Estimated by a model fitted to DFT

Crystal	Method	Remark	W_sep [J/m²]
Mo3Si(110) [Pm-3n]/WC(11-20) [P-6m2] interface	ML-predicted r²SCAN+rVV10	-	5.05
FePt(001) [P4/mmm]/W(100) [Pm-3n] interface	ML-predicted r²SCAN+rVV10	-	5.36
IrO2(110) [P42/mnm]/SiC(100) [F-43m] interface	ML-predicted r²SCAN+rVV10	this method failed a lab check: work of separation	4.25
RuAl(110)/rock salt-type NbN(001) stack	ML-predicted r²SCAN+rVV10	this method has passed no lab check, and failed one on pairs that react	3.08
CaAg(111) [Cmcm]/MoP2(111) [Cmc21] interface	ML-predicted r²SCAN+rVV10	-	2.07
Pm-3n V3Ge(110) on Imm2 Cu2GeTe3(010)	ML-predicted r²SCAN+rVV10	-	3.36
Fm-3m Ag(111) on F-43m InAs(110)	ML-predicted r²SCAN+rVV10	this method failed a lab check: work of separation	1.11
LaCd(100) [Pm-3m]/Ba3P2O8(0001) [R-3m] interface	ML-predicted r²SCAN+rVV10	this method failed a lab check: work of separation	0.54